Properties predicted by machine learning (not first-principles results).

When Cu1 Ga1 S4 Zn2 [No. 31] is calculated with ML-r2SCAN meta-GGA (remark: without LO-TO splitting), the highest phonon wavenumber at q = 0 (without LO–TO splitting) is 363 cm-1. When Pd1 Pt1 Se2 [No. 115] is calculated with ML-r2SCAN meta-GGA (remark: without LO-TO splitting), the highest phonon wavenumber at q = 0 (without LO–TO splitting) is 263 cm-1. When As1 Ho1 O7 P1 Rb1 [No. 123] is calculated with ML-B3LYP (remark: without LO-TO splitting), the highest phonon wavenumber at q = 0 (without LO–TO splitting) is 1121 cm-1. When Mn3 O8 Zn2 [No. 31] is calculated with ML-r²SCAN+U (remark: without LO-TO splitting), the highest phonon wavenumber at q = 0 (without LO–TO splitting) is 725 cm-1. When YWO4Br [P-1] is calculated with ML-PBEsol+U (remark: without LO-TO splitting), the highest phonon wavenumber at q = 0 (without LO–TO splitting) is 975 cm-1. We ran ML-r²SCAN+U on F14 S1 Sb2 Se1 [No. 11] (remark: without LO-TO splitting) and found that its highest phonon wavenumber at q = 0 (without LO–TO splitting) is 896 cm-1. We ran ML-r²SCAN+rVV10 on Nd2SiAg2HgTeSe6 [P-1] (remark: without LO-TO splitting) and found that its highest phonon wavenumber at q = 0 (without LO–TO splitting) is 417 cm-1. We ran ML-r²SCAN+rVV10 on Se16 Sr1 Te2 Zn16 [No. 26] (remark: without LO-TO splitting) and found that its highest phonon wavenumber at q = 0 (without LO–TO splitting) is 245 cm-1. We ran ML-r2SCAN meta-GGA on Zn4Te3Se [Pmn21] (remark: without LO-TO splitting) and found that its highest phonon wavenumber at q = 0 (without LO–TO splitting) is 209 cm-1. We ran ML-r²SCAN+rVV10 on F3 Fe2 Ta1 [No. 11] (remark: without LO-TO splitting) and found that its highest phonon wavenumber at q = 0 (without LO–TO splitting) is 481 cm-1. When Ni1 O3 Si1 [No. 14] is calculated with ML-r2SCAN meta-GGA (remark: without LO-TO splitting), the highest phonon wavenumber at q = 0 (without LO–TO splitting) is 1047 cm-1. We ran ML-r2SCAN meta-GGA on Al20 O48 V1 Y11 [No. 225] (remark: without LO-TO splitting) and found that its highest phonon wavenumber at q = 0 (without LO–TO splitting) is 845 cm-1.